Output of a DFT surrogate for materials that may not exist.

ML-r²SCAN predicts that NaAg2AcF8 [No. 97] has a predicted band gap of 1.35 eV.
ML-r2SCAN with HSE06's shift predicts that amorphous Ga48Sn27Al16Zr9 oxide (remark: a learned potential made the glass; this method failed a lab check) has a predicted E_Tauc of 3.37 eV.
ML-HSEsol gives Sc2Co4Se6S [No. 12] (remark: without LO-TO splitting) a highest phonon wavenumber at q = 0 (without LO–TO splitting) of 334 cm^-1.
ML-r2SCAN+rVV10 gives amorphous Ge7Te75Se18 (remark: a learned potential made the glass) a mass density (ρ) of 5.42 g/cm^3.
ML-r2SCAN, quasi-harmonic to first order predicts that ZnPtO2 [No. 131] has a r²SCAN orientation-averaged coefficient of linear thermal expansion at room temperature of 2.9 ppm/K.
ML-r²SCAN gives the Ba5La3B3N8(10-17) surface [No. 166] a surface energy per unit area of 0.53 J m⁻².
ML-r²SCAN predicts that Ge68S32 glass (at.%) (remark: a learned potential made the glass) has a dielectric constant κ (static) of 21.0.
ML-r²SCAN predicts that Mg4Ag5 [No. 71] has a plasma energy of 7.41 eV.
ML-r2SCAN, quasi-harmonic to first order gives MnBe16Nb3Ge4Rh3 [P1] a r²SCAN orientation-averaged coefficient of linear thermal expansion at room temperature of 8.9 ppm/K.
ML-r²SCAN gives CoAl on Si(001), with segregated Pt a specific interface energy γi of 0.56 J m⁻².
ML-r2SCAN+rVV10 predicts that Hg3Bi2P4 [No. 5] has an elastic shear modulus of 19.6 GPa.
ML-r²SCAN gives a Ta2B/InAlAs2(001) Schottky junction a specific interface energy γi of 1.30 J m⁻².